# Predictions of a model fitted to DFT for known or invented materials (not first-principles results)

Compound, Symmetry, Theory, Result
barium nickel osmium oxide (Ba3NiOs2O9), P-3m1, ML-r2SCAN+U and HSE06, ion-clamped dielectric constant 5.59
Rb2CoV2O7, P-421m, ML-HSE, ion-clamped dielectric constant 2.92
silver cadmium fluoride (Ag2Cd3F8), R-3m, ML-r²SCAN, electronic part of the relative permittivity at the r²SCAN level 2.60
hafnium molybdenum oxide (HfMoO4), P21/c, ML-r2SCAN+U and HSE06, ion-clamped dielectric constant 5.81
lanthanum tungsten oxide (La6WO12), R-3, "ML-HSE06, on the structure from r2SCAN", ion-clamped dielectric constant 4.12
BaTh2GeNb2O12, R3, ML-r²SCAN, ion-clamped dielectric constant 4.54
Na3Ni2F7, I4/mmm, ML-r2SCAN+U and HSE06, ion-clamped dielectric constant 2.08
K2(NSe3)(N3), Ama2, ML-r²SCAN, electronic part of the relative permittivity at the r²SCAN level 4.06
sodium indium lutetium selenide (NaIn4LuSe8), P-42m, ML-r2SCAN and r2SCAN+rVV10, ion-clamped dielectric constant 6.12
Ni16O15(OH)2, P-1, "ML-HSE06, on the structure from r2SCAN+U", ion-clamped dielectric constant 4.63
ordered Rb0.8Li0.2TaO3, Pmm2, ML-r2SCANh, ion-clamped dielectric constant 4.33
HoMoO4F, R3m, ML-r²SCAN, ion-clamped dielectric constant 3.27
AlSc2GaO6, P21/m, ML-HSE, ion-clamped dielectric constant 3.77
Na3AcSc2(P2S6)3, P-1, ML-r²SCAN, electronic part of the relative permittivity at the r²SCAN level 4.82
NaAsSe2, Cc, ML-HSE, ion-clamped dielectric constant 6.33
barium radium tungsten oxide (Ba3RaW4O16), P21/c, ML-HSE, ion-clamped dielectric constant 3.43